Surrogate-model predictions

| formula | symmetry | system | functional | remark | result |
|---|---|---|---|---|---|
| monoclinic HfO2 | P21/c | 1NN complex of the N_i defect with N at an interstitial site | estimated HSE06 | shallow levels aren't counted | location of ε(-4/-6) above the valence band edge 4.27 eV |
| 3C-SiC | - | vacancy left by a missing C atom immediately neighbouring a single Ge atom replacing Si | ML-estimated HSE06 | - | charge-neutral pair binding energy 0.45 eV |
| SiGe, ordered as zinc blende (the real alloy is random) | - | As-on-Si substitution adjacent to the Cu interstitial | estimated HSE06 | - | binding energy in the neutral charge state 0.7 eV |
| wurtzite GaN | - | Hf occupying one Ga site adjacent to O occupying one N site | estimated HSE06 | - | E_B (neutral) -0.25 eV |
| wurtzite AlN | P63mc | beryllium on the aluminum site paired with an Al_i interstitial | estimated HSE06 | shallow levels aren't counted | transition level for +2/0 relative to the VBM 4.46 eV |
| zinc-blende GaP | - | Sn on the Ga sublattice adjacent to Sn occupying one Ga site | ML-estimated HSE06 | - | energy lowering upon pairing, Sn_Ga(+1) + Sn_Ga(+1) + e⁻ → Sn_Ga–Sn_Ga(+1) -0.33 eV |
| diamond-cubic Ge | - | nearest-neighbor pair of Ti at a Ge site and a S atom occupying a Ge site | surrogate HSE06 | - | pair binding energy for a Fermi level at the valence band's top 0.53 eV |
| α-Al2O3 | - | Br occupying one O site adjacent to a single Cl atom replacing O | ML-estimated HSE06 | shallow levels aren't counted | transition level for 0/-2 relative to the VBM 8.06 eV |
| C-type Y2O3 | - | Sn-on-Y substitution adjacent to a single O vacancy | ML-estimated HSE06 | - | association energy for Sn_Y(+1) + v_O(+2) → Sn_Y–v_O(+3) -0.13 eV |
| c-Si | - | complex of an extra, interstitial nitrogen atom and a Na_i interstitial | ML-predicted HSE06 | - | binding energy for N_i(0) + Na_i(+1) → N_i–Na_i(+1) 0.6 eV |
| β-Si3N4 | P63/m | Zr-on-Si substitution adjacent to the P_Si substitutional defect | surrogate HSE06 | - | complex binding energy, P_Si(-1) + Zr_Si(-1) → P_Si–Zr_Si(-2) 0.77 eV |
| SnO2 | - | Br in interstitial configuration carrying total charge +1, rutile | surrogate HSE06 | - | energy barrier for diffusion (excluding formation) 0.53 eV |
| alpha-quartz SiO2 | P3221 | As_Si-Na_i pair | estimated HSE06 | shallow levels aren't counted | +1/0 level below the conduction band minimum 4.78 eV |
| AlAs | F-43m | interstitial Mo atom with charge +2, zinc-blende | ML-predicted HSE06 | - | migration barrier 1.52 eV |
| ZrO2 | P21/c | Ba migration by the vacancy mechanism, monoclinic, on Zr's site, paired with a vacancy of Zr, charge -6 | estimated r2SCAN | - | migration energy 2.99 eV |
| β-Ga2O3 | - | nearest-neighbour pair of an extra O atom between lattice sites and Ta at a site normally held by Ga | ML-predicted HSE06 | - | binding energy for all-neutral constituents 3.45 eV |
| CuAu-type InGaAs2 | - | substitutional Al on the In site in the first coordination shell of an interstitial N atom, an ordered alloy | ML-HSE06 | - | energy gain upon Al_In(0) + N_i(-1) → Al_In–N_i(-1) 0.48 eV |
| HfZrO4 | Pc | substitutional Li on the Zr sublattice paired with interstitial Na, an ordered alloy | estimated HSE06 | - | energy gain upon Li_Zr(0) + Na_i(+1) → Li_Zr–Na_i(+1) 0.87 eV |
| hexagonal La2O3 | - | iron replacing a lanthanum atom paired with silicon on the lanthanum site | ML-predicted HSE06 | shallow levels aren't counted | ε(+2/+1) above the valence band maximum 0.95 eV |
| zinc-blende InP | F-43m | nearest-neighbour configuration of a single In vacancy and a single Ga atom replacing In | ML-estimated HSE06 | shallow levels aren't counted | transition level above valence band (0/-1) 0.6 eV |
| cubic In2O3 | - | C on O's site next to K on In's site | ML-HSE06 | - | neutral binding energy 6.04 eV |
| BN | P63/mmc | Cr interstitial [+2], hexagonal | surrogate r2SCAN | - | migration barrier 0.46 eV |
| rock-salt MgO | - | Cl_i defect directly beside Ti at a site normally held by Mg | ML-estimated HSE06 | - | charge-conserving binding energy for Ti_Mg(+1) + Cl_i(0) → Ti_Mg–Cl_i(+1) 0.87 eV |
| alpha-quartz GeO2 | - | complex of a vanadium interstitial defect and silicon substituting for germanium | ML-estimated HSE06 | - | pair binding energy for Si_Ge× + vanadium_i′ -> (Si_Ge–vanadium_i)′ (positive = bound) 0.31 eV |
| rhombohedral LaAlO3 | - | hydrogen atom at an interstitial site beside a Ba_Al substitution | ML-HSE06 | - | complex binding energy, Ba_Al(0) + H_i(+1) → Ba_Al–H_i(+1) 0.5 eV |